- YScNi3As4Au (P21/c): ML-r²SCAN heat of formation -0.74 eV atom⁻¹
- Y3Ge4Al2 (C2/m): ML-r²SCAN plasma frequency 3.43 eV
- Ta5B6 on an AlGaSb2(001) substrate: ML-r²SCAN specific interfacial energy 1.57 J m⁻²
- CsNaAl2Cl8(0001) surface (R-3): ML-r2SCAN+rVV10 ionization potential (IP) 7.72 eV
- Cs3IF2 (Immm): ML-r2SCAN+rVV10 modulus of elasticity in shear 7.2 GPa
- KNaCuGe4O10 (P-1): ML-r2SCAN+U and HSE06 electronic dielectric constant 2.83
- NdSe (Fm-3m): ML-r²SCAN heat of formation -2.13 eV atom⁻¹
- PdCuZn4 (P4/mmm), (100) surface: ML-r²SCAN surface energy σ 1.27 J m⁻²
- Al0.25Ga0.75As0.5625Sb0.4375/In0.3125Al0.6875As on GaAs(001): ML-HSE06 with spin–orbit coupling (remark: this method failed a lab check) valence band offset (Al0.25Ga0.75As0.5625Sb0.4375 relative to In0.3125Al0.6875As) 0.74 eV
- amorphous S41Sc29Ti22Y8 oxide: an ML model of a learned potential dens. 3.49 g cm⁻³
- MgZrSi6 (Pba2), interstitial Si: ML-r2SCAN with HSE06 band edges (remark: further charges may be stable) (1+/0) CTL above the VBM 0.58 eV
- CdZn4Se5 (I-4m2), Li on the Cd site (Li_Cd), in the growth that favours it most: ML-r2SCAN with HSE06 band edges (remark: further charges may be stable) defect formation enthalpy with the Fermi energy at midgap -0.06 eV
- Rh in Al at 450 K: ML-r²SCAN segregation free energy at grain boundaries (ΔF_seg) -0.52 eV
- RbMgZr6N2 (P1): ML-r²SCAN plasma frequency 1.96 eV
- BaMg2Bi2 (Fddd), at 300 K: ML-r²SCAN lattice thermal conductivity without isotope scattering 1.69 W/m·K
- BaGeSi (I41md): ML-r2SCAN, quasi-harmonic to first order r²SCAN orientation-averaged coefficient of linear thermal expansion at room temperature 14.6 10⁻⁶/K
- ScCrFeCuBi4O12 (P-62m): ML-r2SCAN+rVV10 predicted VBM–CBM gap 0.12 eV
- Ti(P) alloy at 500 K: ML-r²SCAN segregation free energy at grain boundaries (ΔF_seg) -0.68 eV
- Ru(0001) on MgF2(100) (rutile structure): ML-r2SCAN+rVV10 with HSE06 band edges Schottky barrier height for electrons 3.03 eV
- CsAlTe2 (R-3m), vacancy-mediated Cs self-diffusion, ion charge: 1, path: the easiest: ML-HSE06 on a learned potential's paths migration energy 0.31 eV
- Ni3Ge on a c-BN(001) substrate: ML-r2SCAN with HSE06 band edges (remark: this method failed a lab check) Schottky barrier height for electrons 3.47 eV
- Ta(110)/BaMg2P2(0001) interface: ML-r2SCAN+rVV10 with HSE06 band edges (remark: this method failed a lab check) Schottky barrier height for electrons 0.02 eV
- 4H-SiC channel with an a-Zn0.6Er0.4O1.2 dielectric: ML-r2SCAN with hybrid band edges (remark: a learned potential made the glass; this method failed a lab check; 4f levels left out) electron tunneling barrier -1.11 eV
- TaSbO5(201) surface (P21/m), from the bulk band edges: ML-r²SCAN ionization potential (IP) 8.09 eV
- GaP/Al0.3125Ga0.6875As0.25P0.75 on AlP(001): ML-HSE06 with spin–orbit coupling (remark: this method failed a lab check) conduction band offset (Al0.3125Ga0.6875As0.25P0.75 relative to GaP) -0.12 eV
- HfMo2 on an InAlAs2(001) substrate: ML-r²SCAN specific interfacial energy 0.44 J m⁻²
- Na2TmWO4(PO4) (Ibca), interstitial W, in the growth that favours it most: ML-r2SCAN with HSE06 band edges (remark: further charges may be stable) defect formation enthalpy with the Fermi energy at midgap 4.38 eV
- Li2AgNbS4 (Pmn21), N on the S site (N_S), in the growth that favours it most: ML-r2SCAN with HSE06 band edges (remark: further charges may be stable) defect formation enthalpy with the Fermi energy at midgap 2.74 eV
- WMoGe4 (P4/mmm): ML-r²SCAN plasma frequency 2.40 eV
- Ca2Sb2Te5 (P-3m1), at 300 K: ML-r2SCAN+rVV10 lattice thermal conductivity without isotope scattering 1.82 W/m·K
- Ca3CuPd3 (C2/m): ML-r²SCAN heat of formation -0.56 eV atom⁻¹
- CaSn5Y6(001) surface (C2/m): ML-r²SCAN vacuum work function 3.14 eV